Estimated by a model fitted to DFT

crystal & theory & remark & interface separation energy [J/m^2] \\
\hline
fcc Cu(100) on monoclinic Y$_2$Si$_2$O$_7$(110) & ML-r²SCAN+rVV10 & this method failed a lab check: work of separation & 0.95 \\
cubic SrTl(100) on rutile IrO$_2$(100) & ML-r²SCAN+rVV10 & - & 3.46 \\
trigonal Ag$_2$F(01$\bar{1}$1) on antifluorite Li$_2$O(111) & ML-r²SCAN+rVV10 & this method failed a lab check: work of separation & 0.81 \\
rhombohedral BiFeO$_3$(11$\bar{2}$0) on cubic Gd$_2$O$_3$(110) & ML-r²SCAN+rVV10 & - & 1.85 \\